Estimates from a network trained on simulations for known or invented materials (not simulated directly).

| Crystal | Symmetry | Functional | Intensity of the strongest IR band [km/mol] |
|---|---|---|---|
| Ba3Se2Te | P-3m1 | ML-r²SCAN+rVV10 and r²SCAN | 487 |
| LiNbO3 | R3c | ML-r2SCAN | 2043 |
| Si3PoTe3MoSe3 | P-1 | ML-r²SCAN+rVV10 and r²SCAN | 655 |
| Gd3Pm2Al3O12 | Ia-3d | ML-r2SCAN | 3626 |